Estimated by a model fitted to DFT

crystal  case  theory  migration barrier [eV]
rock-salt TaC  vacancy-assisted diffusion of substitutional Te on Ta sites  estimated DFT (r2SCAN)  5.16